Predictions of a model fitted to DFT

Q: What does ML-r2SCAN+rVV10 give for a cubic LaPd3(100)/tetragonal BaNb4O6(001) stack?
A: The contact potential is 1.61 eV.

Task: estimate the ML-r2SCAN+rVV10 result for an orthorhombic ZrSi(001)/NiIr5(10-10) (P6/mmm) stack.
Answer: contact potential -1.66 eV

Q: What does ML-r2SCAN+rVV10 give for a tetragonal CoPt(100)/α-Ti3AlC2(0001) stack?
A: The contact potential is 0.12 eV.

Task: estimate the ML-r2SCAN+rVV10 result for a hexagonal WB2(0001)/trigonal HfTe2(0001) stack, fit 2.
Answer: contact potential 0.07 eV

Q: What does ML-r2SCAN+rVV10 give for Pnma SrRuO3(010) on Pnma TiSi(110)?
A: The contact potential is 0.75 eV.

Q: What does ML-r2SCAN+rVV10 give for a hexagonal TaSi2(10-10)/cubic SrMg(110) stack?
A: The contact potential is 1.13 eV.

Task: estimate the ML-r2SCAN+rVV10 result for a bcc Na(111)/monoclinic MoO2(100) stack.
Answer: contact potential -1.73 eV

Q: What does ML-r2SCAN+rVV10 give for a rock-salt PaN(100)/cubic LaNi2(110) stack?
A: The contact potential is -0.38 eV.

Task: estimate the ML-r2SCAN+rVV10 result for a cubic ScSb(100)/bcc Mo(110) stack.
Answer: contact potential -0.40 eV

Task: estimate the ML-r2SCAN+rVV10 result for a kagome CoSn(0001)/orthorhombic ScGe(010) stack.
Answer: contact potential 1.70 eV

Task: estimate the ML-r2SCAN+rVV10 result for a bcc Ta(110)/trigonal Ni2In3(01-11) stack.
Answer: contact potential 0.70 eV

Q: What does ML-r2SCAN+rVV10 give for a monoclinic TaTe2(20-1)/tetragonal WB(112) stack, fit 2?
A: The contact potential is 0.17 eV.